Surrogate-model predictions

Q: What does ML-estimated r²SCAN+rVV10 give for Pm-3m VRh3(111) on P6/mmm AlB2(0001)?
A: The work of separation is 4.72 J/m².